ML estimates for known or invented materials (not first-principles results)

Calculations on Au₂Ga₂Yb (space group I4/mmm) with ML-r²SCAN yield an rms Fermi velocity ⟨v_F²⟩^(1/2) of 6.1 ×10⁵ m/s.
With ML-r²SCAN, we obtain for Y4Sc4O11 (space group P1) an energy separation between the two lowest conduction bands of 0.1 eV.